Machine-learning estimates, not calculations

Task: estimate the ML-r2SCAN+rVV10 result for Im-3m Ta(100) on P63/mmc PtSn(10-10).
Answer: interface separation energy 3.44 J m⁻²

Q: What does ML-r2SCAN+rVV10 give for cubic LaSb (100) deposited on tetragonal Ta2B (101)?
A: The interface separation energy is 2.28 J m⁻².

Task: estimate the ML-r2SCAN+rVV10 result for P42/mnm TiO2(100) on I4/mmm Na4OI2(001).
Answer: interface separation energy 0.4 J m⁻²

Q: What does ML-r2SCAN+rVV10 give for Os (0001)/β-NaFeO2-structured LiGaO2 (010) (remark: this method failed a lab check: a work of adhesion's change between two substrates)?
A: The work of interfacial separation per unit area is 1.61 J m⁻².

Q: What does ML-r2SCAN+rVV10 give for hexagonal NiAs (10-10) deposited on rhombohedral ZnTiO3 (10-14) (remark: this method failed a lab check: work of separation)?
A: The interface separation energy is 0.53 J m⁻².

Q: What does ML-r2SCAN+rVV10 give for cubic Ca (111) deposited on orthorhombic CsCuO (010) (remark: this method failed a lab check: work of separation)?
A: The interface separation energy is 0.64 J m⁻².

Q: What does ML-r2SCAN+rVV10 give for orthorhombic HfSi (210) deposited on trigonal SrSb2O6 (10-12) (remark: this method failed a lab check: work of separation)?
A: The interface separation energy is 2.43 J m⁻².

Q: What does ML-r2SCAN+rVV10 give for L12-ordered CuAu3 (100) deposited on cubic Ir (111)?
A: The interface separation energy is 3.67 J m⁻².

Task: estimate the ML-r2SCAN+rVV10 result for trigonal SiO2 (01-11) deposited on cubic CdS (110).
Answer: interface separation energy 0.67 J m⁻²

Task: estimate the ML-r2SCAN+rVV10 result for MAX-phase Zr2InN (0001) deposited on tetragonal BiOI (001) (remark: this method failed a lab check: work of separation).
Answer: interface separation energy 0.92 J m⁻²

Task: estimate the ML-r2SCAN+rVV10 result for NaCl-type TmN (100) deposited on cubic BeSe (100).
Answer: interface separation energy 1.25 J m⁻²

Task: estimate the ML-r2SCAN+rVV10 result for Pnma Ni2Si(001) on C2/m Ni3Sn4(001).
Answer: interface separation energy 2.73 J m⁻²

Q: What does ML-r2SCAN+rVV10 give for 413 MAX phase AlTi4N3 (0001) deposited on rhombohedral NaLuS2 (0001) (remark: this method failed a lab check: work of separation)?
A: The interface separation energy is 0.74 J m⁻².

Q: What does ML-r2SCAN+rVV10 give for cubic ScPt (110) deposited on cubic AlP (110) (remark: this method failed a lab check: work of separation)?
A: The interface separation energy is 1.75 J m⁻².

Q: What does ML-r2SCAN+rVV10 give for Ir(111) on ZnWO4(010) (wolframite structure) (remark: this method failed a lab check: a work of adhesion's change between two substrates)?
A: The work of interfacial separation per unit area is 1.03 J m⁻².

Q: What does ML-r2SCAN+rVV10 give for P63/mmc Zr3Al3C5(0001) on Fm-3m Ac(111)?
A: The interface separation energy is 2.25 J m⁻².